Crystal	Space group	Method	Resistivity at 300 K [μΩ cm]
orthorhombic Te₆P	#44	ML-PBEsol	34.6
orthorhombic Mg₃Ni₂Al₉	#71	ML-PBEsol + spin-orbit coupling	14.5
cubic PtGa₂	#225	ML-PBEsol + spin-orbit coupling	11.6
monoclinic Sr₅Ca₂Th₇Mo₂₁	#8	ML-PBEsol + spin-orbit coupling	84
tetragonal Sc₄In₃Ga	#123	ML-r²SCAN	23.2
cubic MnPtP	#216	ML-PBEsol	42.1
Ti8Sb4CN3	P-3m1	ML-r²SCAN	39.5
monoclinic Zr₆C₅O	#12	ML-r²SCAN	15.9
Ti21Nb2Zn7SnB8	P3m1	ML-PBEsol + spin-orbit coupling	116
hexagonal Zr₆CoSe₂	#189	ML-r²SCAN	66
orthorhombic CaZr₂Ta₁₀Al₂	#74	ML-r²SCAN	118
hexagonal Nb₃C₂Sb	#194	ML-r²SCAN	35.7